Values estimated by a neural network for known or invented materials:

ML-r²SCAN+rVV10 run on PbAl2Ge2O8 (space group P-3) finished: conduction-band effective mass = 0.67 m0
ML-r²SCAN+rVV10 run on C12H26Cl4N2O2Pt (space group P-1) finished: conduction-band effective mass = 6.1 m0
ML-DFT-r2SCAN run on Fr3Sr2NpO6 (space group C2/m) finished: conduction-band effective mass = 6.8 m0
ML-r²SCAN+U run on Cd4SbP3O12 (space group Pnma) finished: conduction-band effective mass = 1.07 m0
ML-r²SCAN+rVV10 run on H6SeSCl2 (space group Cmc2_1) finished: conduction-band effective mass = 0.73 m0
ML-DFT-r2SCAN run on Ba4GaSbO8 (space group Cmmm) finished: conduction-band effective mass = 0.44 m0
ML-r²SCAN+rVV10 run on Lu2Zr3S9 (space group R-3m) finished: conduction-band effective mass = 0.72 m0
ML-r²SCAN+U run on NiCoV4O12 (space group C2) finished: conduction-band effective mass = 6.8 m0
ML-r²SCAN+rVV10 run on Ag3Pb2Cl7 (space group Cmc21) finished: conduction-band effective mass = 1.21 m0
ML-r²SCAN+U run on Rb2V2Ag2Cl4F7 (space group Pc) finished: conduction-band effective mass = 21.5 m0
ML-r²SCAN+rVV10 run on Mg9H12ClN3O3Zn (space group P-1) finished: conduction-band effective mass = 0.54 m0
ML-r²SCAN+U run on Ca2NiF8 (space group C2/m) finished: conduction-band effective mass = 6.5 m0